Estimates from a network trained on simulations for materials that may not exist (not simulated directly):

Hg1 Se4 Sn1 Zn2 [I-42m, no. 121], point defect Hg_Zn, under the most favorable growth conditions for the defect; ML-r2SCAN with HSE06 band edges (remark: further charges may be stable); defect formation energy E^f for a mid-gap Fermi level: 0.01 eV
Ca1 Fe1 O3 [R3c, no. 161], point defect Fe_i; an ML model of the study of a defect (r2SCAN, against HSE06's band edges, with one trapped carrier's self-interaction removed) (remark: further charges may be stable); energy of formation of the defect with the Fermi energy at the gap centre, in the growth limit that favours it: 0.97 eV
CaSb2O4 [C2/m], interstitial Ca, in the growth that favours it most; ML-r2SCAN with HSE06 band edges (remark: further charges may be stable); defect formation energy E^f for a mid-gap Fermi level: 2.70 eV
As1 Li2 Mg2 Sb1 [I-42d, no. 122], point defect H_i; an ML model of the study of a defect (r2SCAN+rVV10, against HSE06's band edges) (remark: further charges may be stable); energy of formation of the defect with the Fermi energy at the gap centre, in the growth limit that favours it: 1.68 eV